According to ML-r2SCAN, quasi-harmonic to first order, CaSnO3 [Pm-3m] has a mean linear thermal expansion coefficient at 300 K from r2SCAN of 10.6 10⁻⁶/K.
According to ML-r2SCAN, BiBaO3 [C2/m, No. 12] has a mean linear CTE at 300 K of 11.8 10⁻⁶/K.
At the ML-r2SCAN level, RuPdTe4 [P21/c, No. 14] shows a mean linear CTE at 300 K of 10.6 10⁻⁶/K.
At the ML-r2SCAN level, PbDyCuSe3 [Pnma] shows a mean linear CTE at 300 K of 17.0 10⁻⁶/K.
According to ML-r2SCAN, quasi-harmonic to first order, Cu7Nb4ScF4 [Cmmm, No. 65] has a mean linear thermal expansion coefficient at 300 K from r2SCAN of 12.1 10⁻⁶/K.
At the ML-r2SCAN, quasi-harmonic to first order level, Ca2B7P3O20 [P213, No. 198] shows a mean linear thermal expansion coefficient at 300 K from r2SCAN of 5.1 10⁻⁶/K.
At the ML-r2SCAN level, SO3 [R-3c] shows a mean linear CTE at 300 K of 12.5 10⁻⁶/K.
According to ML-r2SCAN, Ga7ScP8 [F-43m, No. 216] has a mean linear CTE at 300 K of 5.0 10⁻⁶/K.